Machine-learning estimates, not calculations

According to ML-predicted HSE06, the Ta interstitial with charge +5 in rhombohedral LaAlO3 has a migration barrier of 3.36 eV.
According to ML-predicted r2SCAN, mobile interstitial W [+3] in rutile TiO2 has an activation energy for migration of 1.97 eV.
At the estimated HSE06 level, the Fe_Ga–V_Ga complex [+2] in GaN (wurtzite) shows a rate-limiting migration barrier of 2.88 eV.
According to ML-estimated r2SCAN, interstitial manganese diffusion in HfSiO4 [I41/amd] (zircon-type, charge 0) has a hopping barrier for long-range diffusion of 0.55 eV.
At the surrogate r2SCAN level, interstitial Ta with charge +2 in Hf0.5Zr0.5O2 in hafnia's polar orthorhombic form, with Hf and Zr in alternate (001) planes shows a kinetic barrier to long-range diffusion of 2.27 eV.
At the estimated r2SCAN level, the 0 state of interstitially diffusing B in CdTe (zinc-blende) shows an energy barrier for diffusion (excluding formation) of 0.75 eV.
At the surrogate HSE06 level, Si migration by the interstitial mechanism in ZnTe [F-43m] (zinc-blende, charge +2) shows a long-range migration barrier of 0.71 eV.
At the ML-estimated r2SCAN level, vacancy-assisted Hf on C sites (with V_C) in TaC [Fm-3m] (rock-salt) shows a kinetic barrier to long-range diffusion of 4.14 eV.
At the surrogate r2SCAN level, the -2 state of Mg-site Sr with an adjacent Mg vacancy in MgO (rock-salt) shows a migration barrier of 2.56 eV.
At the ML-estimated r2SCAN level, Be_int in charge state +2 in bixbyite Sc2O3 shows a diffusion barrier of 1.87 eV.
At the estimated r2SCAN level, B in interstitial configuration with charge 0 in Si2N2O (orthorhombic) shows an energy barrier for diffusion (excluding formation) of 1.85 eV.
At the surrogate HSE06 level, interstitial Cl diffusion in ZrO2 [P42/nmc] (tetragonal, charge +3) shows a migration barrier of 1.6 eV.
According to ML-estimated r2SCAN, mobile interstitial Sb carrying total charge +1 in AlN [P63mc] (wurtzite) has a migration barrier of 1.33 eV.
At the ML-predicted r2SCAN level, vacancy-mediated La diffusion in ZnO [P63mc] (wurtzite, on Zn's site, paired with a vacancy of Zn, charge -1) shows a migration energy of 1.64 eV.
According to ML-predicted r2SCAN, interstitial Ag atoms in charge state 0 in Al2O3 (θ-phase) has a migration barrier of 0.17 eV.
According to ML-estimated HSE06, Ag on interstitial sites carrying total charge +2 in InGaAs2 [P-4m2] (ordered zinc-blende) has a long-range migration barrier of 0.49 eV.
At the ML-estimated HSE06 level, the -1 state of Be-site Ga with an adjacent Be vacancy in BeO (wurtzite) shows an energy barrier for diffusion (excluding formation) of 2.01 eV.
According to ML-HSE06, As_S bound to a nearest-neighbour S vacancy [+1] in ZnS [F-43m] (zinc-blende) has a migration barrier of 1.82 eV.
According to ML-predicted r2SCAN, the -1 state of Ru_Si + V_Si complex in SiC [P63mc] (4H) has a rate-limiting migration barrier of 3.57 eV.
At the estimated r2SCAN level, Be(i)^+2 in Y3Al5O12 (garnet) shows a diffusion barrier of 0.91 eV.
At the ML-predicted r2SCAN level, vacancy-assisted C on O sites (with V_O) carrying total charge 0 in SnO [P4/nmm] (tetragonal) shows a migration barrier of 1.53 eV.
According to surrogate HSE06, the interstitial Cu atom in charge state +2 in zinc-blende GaP has a migration enthalpy of 0.56 eV.
At the ML-predicted r2SCAN level, interstitial Pd carrying total charge +1 in ZnSe [F-43m] (zinc-blende) shows a kinetic barrier to long-range diffusion of 0.26 eV.
According to ML-estimated HSE06, the interstitial Cr atom, q = 0 in InP [F-43m] (zinc-blende) has a kinetic barrier to long-range diffusion of 0.76 eV.
At the ML-estimated r2SCAN level, interstitial Mn in the +1 charge state in LiTaO3 [R3c] (rhombohedral) shows an energy barrier for diffusion (excluding formation) of 1.15 eV.
According to surrogate r2SCAN, Na migration by the vacancy mechanism in In2O3 [Ia-3] (bixbyite, on In's site, paired with a vacancy of In, charge -5) has a diffusion barrier of 1.93 eV.
At the ML-estimated r2SCAN level, N migration by the interstitial mechanism in SrTiO3 [I4/mcm] (tetragonal, charge +5) shows a migration barrier of 1.64 eV.
According to estimated r2SCAN, Co-site Si with an adjacent Co vacancy in Co (hcp) has a rate-limiting migration barrier of 0.75 eV.
According to ML-r2SCAN, Hf on interstitial sites in charge state 0 in WSe2 (bulk 2H) has a migration barrier of 1.67 eV.